Cu3Ga in Pm-3m
functional: ML-DFT (r2SCAN)
reflectance at 633 nm: 77.9 %

orthorhombic cerium monosilicide (CeSi) in Cmcm, No. 63
functional: ML-DFT (r2SCAN)
reflectance at 633 nm: 46.6 %

monoclinic Ti11Zn3Co4Cu12W in Pm, No. 6
functional: ML-DFT (r2SCAN)
reflectance at 633 nm: 56.8 %

rhombohedral V3Cu2Pd4Au6 in R3m, No. 160
functional: ML-DFT (r2SCAN)
reflectance at 633 nm: 59.8 %

monoclinic Hf3AlGaB3 in P21/m, No. 11
functional: ML-DFT (r2SCAN)
reflectance at 633 nm: 49.1 %

orthorhombic Y2Ag3Be in Fmmm, No. 69
functional: ML-DFT (r2SCAN)
reflectance at 633 nm: 73.2 %

tetragonal Hf3S2 in I4/mmm, No. 139
functional: ML-r2SCAN+rVV10
reflectance at 633 nm: 42.8 %

tetragonal CrNi9Si2 in P4/mmm, No. 123
functional: ML-DFT (r2SCAN)
reflectance at 633 nm: 68.1 %

tetragonal Sc2Rh5AlSn2 in P4/mbm, No. 127
functional: ML-DFT (r2SCAN)
reflectance at 633 nm: 51.6 %

tetragonal ordered Zr0.5Ti2.5Mn2 in P4/mmm, No. 123
functional: ML-DFT (r2SCAN)
reflectance at 633 nm: 50.5 %

tetragonal La2Cu3Zn4Al in P-4m2, No. 115
functional: ML-DFT (r2SCAN)
reflectance at 633 nm: 62.8 %

tetragonal ZrNiAu in I4mm, No. 107
functional: ML-DFT (r2SCAN)
reflectance at 633 nm: 46.5 %

orthorhombic Ca3Zn2Ga9 in Immm, No. 71
functional: ML-DFT (r2SCAN)
reflectance at 633 nm: 62.0 %

TaAuZn2 in P4mm
functional: ML-DFT (r2SCAN)
reflectance at 633 nm: 55.2 %

hexagonal ordered W0.5Mo0.5TeS in P-6m2, No. 187
functional: ML-r2SCAN+rVV10
reflectance at 633 nm: 40.9 %

rhombohedral Y8PtSe4Te3 in R-3m, No. 166
functional: ML-DFT (r2SCAN)
reflectance at 633 nm: 31.3 %

cubic RhAgZnTl in F-43m, No. 216
functional: ML-DFT (r2SCAN)
reflectance at 633 nm: 51.5 %

Y2Fe39Co6RuRh in P21/m
functional: ML-DFT (r2SCAN)
reflectance at 633 nm: 57.2 %

monoclinic CuMo4 in C2/m, No. 12
functional: ML-DFT (r2SCAN)
reflectance at 633 nm: 62.4 %

cubic Y6Mg23Ge in Fm-3m, No. 225
functional: ML-DFT (r2SCAN)
reflectance at 633 nm: 65.7 %

tetragonal Al3Ru2Pt in P4/mmm, No. 123
functional: ML-DFT (r2SCAN)
reflectance at 633 nm: 43.0 %

monoclinic Y6Te3SeS2 in C2/m, No. 12
functional: ML-DFT (r2SCAN)
reflectance at 633 nm: 50.3 %

tetragonal Ba4Ti8Nb4Zn4Ir in P-4m2, No. 115
functional: ML-DFT (r2SCAN)
reflectance at 633 nm: 55.1 %

orthorhombic BaNi2Cu3 in Cmcm, No. 63
functional: ML-DFT (r2SCAN)
reflectance at 633 nm: 56.5 %